# Predictions of a model fitted to DFT for materials that may not exist

[ML-DFT (r2SCAN)] Au (Fm-3m), dilute Se solute: heat of solution with respect to the pure elemental solute = 1.04 eV
[ML-DFT (r2SCAN)] ZrCo5 (Cmmm): Drude plasma energy ħΩ_p = 3.92 eV
[ML-r2SCAN with hybrid band edges] amorphous Ti0.8Ta0.2O2.1/Ga2AsP insulator-semiconductor interface (remark: a learned potential made the glass; this method failed a lab check): conduction band offset (Ti0.8Ta0.2O2.1 relative to Ga2AsP) = 0.28 eV
[ML-hybrid DFT (HSE06)] triclinic CuCd2(AsO4)2 (P-1), (001) slab, from the bulk band edges: ionization potential (IP) = 8.34 eV